Estimated by a model fitted to DFT

Crystal & Functional & Remark & Work of separation [J/m²] \\
\hline
InSe(0001) [P$\bar{6}$m2] on K$_{3}$Bi(0001) & surrogate r²SCAN+rVV10 & - & 0.35 \\
Au(100) on K$_{2}$S(110) & surrogate r²SCAN+rVV10 & this method failed a lab check: work of separation & 0.83 \\
YNi$_{2}$(111) on AlInAs$_{2}$(001) [zincblende (100)] & surrogate r²SCAN+rVV10 & this method failed a lab check: work of separation & 3.01 \\
CaPtF$_{6}$(01$\bar{1}$2) on WSe$_{2}$(0001) & surrogate r²SCAN+rVV10 & - & 0.23 \\
YPd$_{3}$(100) on LaAsTe(001) & surrogate r²SCAN+rVV10 & this method failed a lab check: work of separation & 2.21 \\
TiSi$_{2}$(010) [Fddd] on Mo$_{5}$Si$_{3}$(110) & surrogate r²SCAN+rVV10 & - & 3.92 \\
Ce(111)/C-terminated Ti$_{3}$AlC(111) interface & surrogate r²SCAN+rVV10 & this method has passed no lab check, and failed one on pairs that react & 3.49 \\
R-3c AlF3(0001) on R-3m RbHoSe2(10-14) & surrogate r²SCAN+rVV10 & - & 0.57 \\
Cmcm CaAg(001) on Pnma TiB(101) & surrogate r²SCAN+rVV10 & - & 2.49 \\
P-6m2 MoC(10-10) on I4mm Pb2ZrTiO6(110) [perovskite (100)] & surrogate r²SCAN+rVV10 & this method failed a lab check: work of separation & 1.25 \\
A15 W(110) on TiAl(110) & surrogate r²SCAN+rVV10 & - & 4.3 \\
Zn$_{2}$SnO$_{4}$(100) [spinel (110)] on CuInTe$_{2}$(110) & surrogate r²SCAN+rVV10 & - & 1.05 \\
PtCoO$_{2}$(01$\bar{1}$2) on InGaAs$_{2}$(100) [zincblende (110)] & surrogate r²SCAN+rVV10 & this method failed a lab check: work of separation & 1.48 \\
P-3m1 SrMg2Bi2(10-11) on P42/mnm MgF2(100) & surrogate r²SCAN+rVV10 & - & 0.49 \\
CuGaS$_{2}$(110) on RbSmO$_{2}$(10$\bar{1}$4) & surrogate r²SCAN+rVV10 & - & 0.77 \\
Fm-3m GeTe(100) on I-4 ZnGa2Te4(001) & surrogate r²SCAN+rVV10 & - & 0.72 \\